Estimated by a model fitted to DFT

{"formula": "α-quartz SiO2", "sg": "P3_221, no. 154", "case": "substitutional P on the Si site neighboring Li in an interstitial position", "xc": "surrogate hybrid DFT (HSE06)", "remark": "shallow levels aren't counted", "transition level above valence band (+2/0) [eV]": 4.31}
{"formula": "monoclinic HfO2", "case": "substitutional Sc on the Hf site neighboring K in an interstitial position", "xc": "ML-estimated hybrid DFT (HSE06)", "binding energy (positive if they attract) (Fermi level at the host's own trapped hole's level) [eV]": 0.2}
{"formula": "SiC", "sg": "F-43m", "case": "N migration by the interstitial mechanism, 3C, charge +3", "xc": "estimated DFT (r2SCAN)", "migration barrier [eV]": 2.47}
{"formula": "wurtzite ZnO", "sg": "P63mc", "case": "Ge on Zn's site next to interstitial Zn", "xc": "ML-estimated hybrid DFT (HSE06)", "binding energy (positive if they attract) (between neutral defects) [eV]": 1.02}
{"formula": "monoclinic InGaZnO4", "sg": "P2/m, no. 10", "case": "substitutional Si on the Ga site neighboring a Zn-site vacancy, modeled as an ordered alloy", "xc": "estimated hybrid DFT (HSE06)", "binding energy (positive if they attract) (Si_Ga(+1) + v_Zn(+1) → Si_Ga–v_Zn(+2)) [eV]": -0.04}
{"formula": "cubic ZnSe", "sg": "F-43m, no. 216", "case": "diffusion of interstitial Mo, zinc-blende, q=+1", "xc": "ML-predicted hybrid DFT (HSE06)", "migration barrier [eV]": 0.98}
{"formula": "m-ZrO2", "case": "substitutional Na on the Zr site neighboring substitutional Sc on the Zr site", "xc": "estimated hybrid DFT (HSE06)", "binding energy (positive if they attract) (Na_Zr(-1) + Sc_Zr(-1) → Na_Zr–Sc_Zr(-2)) [eV]": 0.19}
{"formula": "wurtzite GaN", "sg": "P6_3mc, no. 186", "case": "substitutional P on the N site neighboring substitutional Ti on the Ga site", "xc": "ML-hybrid DFT (HSE06)", "binding energy (positive if they attract) (Fermi level at the valence band's top) [eV]": -0.08}
{"formula": "alpha-quartz GeO2", "sg": "P3_121, no. 152", "case": "substitutional Ga on the O site neighboring Cu in an interstitial position", "xc": "ML-estimated hybrid DFT (HSE06)", "binding energy (positive if they attract) (Ga_O(+1) + Cu_i(+1) → Ga_O–Cu_i(+2)) [eV]": 0.31}
{"formula": "tetragonal SrTiO3", "sg": "I4/mcm", "case": "Ta on Sr's site next to Zr on Sr's site", "xc": "ML-predicted hybrid DFT (HSE06)", "remark": "shallow levels aren't counted", "transition level below conduction band (+5/+4) [eV]": 0.54}
{"formula": "Y2O3", "sg": "Ia-3", "case": "Ar migration by the interstitial mechanism, bixbyite, charge 0", "xc": "estimated DFT (r2SCAN)", "migration barrier [eV]": 1.31}
{"formula": "zinc-blende GaAs", "case": "C in an interstitial position neighboring Co in an interstitial position", "xc": "ML-predicted hybrid DFT (HSE06)", "binding energy (positive if they attract) (C_i(0) + Co_i(+1) → C_i–Co_i(+1)) [eV]": 0.57}
{"formula": "rutile TiO2", "sg": "P4_2/mnm, no. 136", "case": "substitutional Re on the Ti site neighboring substitutional Y on the Ti site", "xc": "surrogate hybrid DFT (HSE06)", "binding energy (positive if they attract) (Re_Ti(+1) + Y_Ti(-1) → Re_Ti–Y_Ti(0)) [eV]": 0.15}
{"formula": "In2O3", "sg": "Ia-3", "case": "As migration by the vacancy mechanism, bixbyite, on O's site, paired with a vacancy of O, charge -1", "xc": "estimated DFT (r2SCAN)", "migration barrier [eV]": 2.96}
{"formula": "beta-Ga2O3", "case": "Ga-site vacancy neighboring Li in an interstitial position", "xc": "estimated hybrid DFT (HSE06)", "remark": "shallow levels aren't counted", "transition level above valence band (-1/-2) [eV]": 1.71}
{"formula": "Al2O3", "sg": "C2/m", "case": "Co migration by the interstitial mechanism, θ-phase, charge +1", "xc": "estimated DFT (r2SCAN)", "migration barrier [eV]": 0.32}
{"formula": "monoclinic ordered Hf0.5Zr0.5O2", "sg": "Pc, no. 7", "case": "substitutional B on the Hf site neighboring substitutional B on the Zr site, modeled as an ordered alloy", "xc": "ML-estimated hybrid DFT (HSE06)", "binding energy (positive if they attract) (B_Hf(0) + B_Zr(0) → B_Hf–B_Zr(0)) [eV]": 1.27}
{"formula": "hexagonal La2O3", "case": "substitutional Ge on the La site neighboring Ni in an interstitial position", "xc": "estimated hybrid DFT (HSE06)", "remark": "shallow levels aren't counted", "transition level above valence band (+1/-1) [eV]": 3.4}
{"formula": "Sc2O3", "sg": "Ia-3", "case": "vanadium migration by the interstitial mechanism, bixbyite, charge +2", "xc": "ML-DFT (r2SCAN)", "migration barrier [eV]": 2.33}
{"formula": "c-Si", "case": "substitutional Al neighboring substitutional Ga", "xc": "ML-predicted hybrid DFT (HSE06)", "binding energy (positive if they attract) (Al_Si(-1) + Ga_Si(-1) + h⁺ → Al_Si–Ga_Si(-1)) [eV]": 0.19}
{"formula": "diamond-cubic Ge", "case": "substitutional In neighboring Co in an interstitial position", "xc": "ML-predicted hybrid DFT (HSE06)", "binding energy (positive if they attract) (between neutral defects) [eV]": 1.13}
{"formula": "HfSiO4", "sg": "I41/amd", "case": "Ge migration by the interstitial mechanism, zircon-type, charge +2", "xc": "ML-estimated DFT (r2SCAN)", "migration barrier [eV]": 0.82}
{"formula": "beta-Si3N4", "sg": "P6_3/m, no. 176", "case": "substitutional P on the Si site neighboring substitutional Sb on the Si site", "xc": "surrogate hybrid DFT (HSE06)", "remark": "shallow levels aren't counted", "transition level above valence band (+2/0) [eV]": 2.71}